Output of a DFT surrogate (not calculations):

Crystal & Symmetry & System & Functional & Result \\
\hline
ErZn12 on diamond(111) & - & - & ML-r²SCAN & interface energy 3.28 J/m^2 \\
Ir & P63/mmc & dilute Rh solute & ML-r²SCAN & dissolution energy from the elemental solute -0.05 eV \\